{"formula": "CaAu₅/diamond (110) contact", "xc": "ML-r2SCAN with HSE06 band edges", "remark": "this method failed a lab check", "electron barrier height [eV]": 3.87}